Approximate values from a learned model for known or invented materials (not simulated directly):

When α-Na2UO4 is calculated with an ML model of a calculation of effective masses (r2SCAN on HSE06's structure, without spin-orbit coupling), the direction-averaged hole mass is 3.8 m₀.
When trigonal Pb2Fe(CN)6 in #147 is calculated with ML-r2SCAN+rVV10, the hole effective mass is 4.1 m₀.
We ran ML-DFT (r2SCAN) on trigonal ScIn3Ga6O12N2 in #156 and found that its hole effective mass is 5.2 m₀.
When Ba2CdGa2O6 in I4/mmm is calculated with ML-DFT (r2SCAN), the hole effective mass is 1.13 m₀.